Please note that all values here are machine-learned estimates of the indicated method's results, not actual calculations or measurements. Some random noise has been added.

ML-predicted HSE06 puts the interstitial detachment energy (cost of moving the added interstitial far from the cluster, all species neutral) for Si (Fd-3m) containing a single B interstitial attached to a complex of one vacancy and two Sn on adjoining lattice sites at 5.9 eV.
System: La substituting for Sn immediately neighbouring Co occupying one Sn site in SnO (P4/nmm); functional: ML-predicted HSE06; defect-pair binding energy (all species neutral, positive for attraction): 0.0 eV.
The value we adopt for the ML-predicted r2SCAN+rVV10 relaxed work of separation (cost per unit area of detaching the film, with the impurity on the more favourable face) of the interface between Ru(0001) and rock salt-type SrO(001) containing 10.8 atoms of F per square nanometre (remark: this method failed a lab check: a work of adhesion's change between two substrates) is about 1.3 J/m².
With exchange and correlation described by ML-predicted HSE06, the defect-pair binding energy for one Fe atom in place of a host Ge atom and one F atom in place of a host Ge atom side by side in Ge (remark: all defects neutral) is about 1.5 eV.
Based on ML-predicted HSE06, the neutral-state binding energy for F at an interstitial site immediately neighbouring Nb occupying one Al site in LaAlO3 (R-3c) is estimated at 5.4 eV.
Result for one Te atom in place of a host S atom in the first coordination shell of S at an interstitial site in bulk 2H-MoS2, ML-predicted HSE06 level, complex binding energy (sum of the two neutral formation energies minus that of the neutral pair): -0.4 eV.
The ML-predicted HSE06 prediction for the binding energy of Ba at a site normally held by Ge immediately neighbouring a single Zr atom replacing Si in SiGe (remark: all defects neutral) is about 2.4 eV.
ML-predicted HSE06 puts the binding energy of the added interstitial for a vacancy decorated with three B on adjacent substitutional sites in germanium with a single W interstitial attached (remark: all defects neutral) at 5.23 eV.
According to ML-predicted r2SCAN, the relaxed work of separation (cost per unit area of detaching the film, with the impurity on the more favourable face) for Ir(111) on K2NiF4-type Sr2TiO4(001) with 8.0 atoms of O per square nanometre trapped beneath the film (remark: not checked against measurements) equals about 0.66 J/m2.
In the case of Mo(110) on La2O3(0001) (A-type sesquioxide structure) with 10.3 atoms of N per square nanometre between them (remark: not checked against measurements), the relaxed work of separation (impurity left on the energetically preferred surface) from ML-predicted r2SCAN is 0.8 J/m².
Going by ML-predicted HSE06, the pair binding energy (energy of the isolated neutral defects minus that of the neutral pair) for a single Hf atom replacing B adjacent to Se substituting for As in BAs should be about 0.71 eV.
According to ML-predicted r2SCAN, the segregation energy (negative when the best interface site is more stable than a site inside the semiconductor) for the LaIr2/Si(110) heterointerface hosting a single B interstitial (remark: an idealized interface) equals -3.8 eV.
